These calculated values have been blurred a little, so none is exact

1. ferroelectric orthorhombic HfO2, Ta substituting for Hf: approximate HSE06 (remark: some electrons of Ta_Hf(-3) may be the host's own; some electrons of Ta_Hf(-4) may be the host's own) transition level above valence band (-3/-4) 5.33 eV